Estimates, from a fitted model

# ML-estimated band gap [electron volts]; ML-estimated Young's modulus E [GPa]
SeP4: 1.3 35.6
Ba2.94Sr0.06Yb2TeO5: 3.0 97
gallium aluminum telluride Ga0.85Al0.15Te: 1.7 37.5
sodium yttrium niobium chloride Na2.8Y0.5Nb0.5Cl6: 2.4 26.3
EuAl3(BO3)4 (europium aluminium borate): 3.3 242
mercury copper oxide Hg0.96Cu0.04O: 2.1 41.6
Ge0.56TePb0.44: 0.47 37.1
Ba2TaSbO3: 1.1 99
MgCu2GeTe4: 1.0 52
tin lead mercury selenide Sn0.85Pb0.15Hg2Se4: 1.1 37.5
SbTeCl: 1.4 30.8
indium iron nitride In0.9979Fe0.0021N: 0.8 147
calcium magnesium indium nitride CaMg2InN3: 2.3 168
Zn3Te2P2O14: 4.3 102
cadmium indium rubidium telluride Cd8In11Rb3Te26: 1.4 30.2
Pb0.4Ca0.3Sr0.3Mo0.6W0.4O4: 3.6 81
Ti0.5Te0.5SeS3: 1.2 31.0
aluminum gallium phosphide Al0.3Ga0.7P: 2.4 131
potassium cesium iodide K0.15Cs0.85I: 5.8 16.9
CsSe2O6: 3.9 27.3
LaCs0.8Rb0.2CdTe3: 2.0 25.4
Al0.9In0.1P [F-43m]: 2.4 116
BaS3O10: 7.5 30.5
Ba2Cd0.15Zn0.05B2S5.2: 3.4 40.8
FeGa2.73Al0.27: 0.39 174
Sn0.07Ge0.93Se: 1.1 42.6
CuGaP2S6: 2.5 42.6
praseodymium chromium sulfide PrCrS3: 1.2 118
FeSb0.05Bi0.95SeO6: 2.4 120
TbFe0.3Cr0.7O3: 2.0 230
Ga0.98Fe0.02BiTeO6: 3.4 166
aluminum manganese nitride Al0.9Mn0.1N: 5.1 278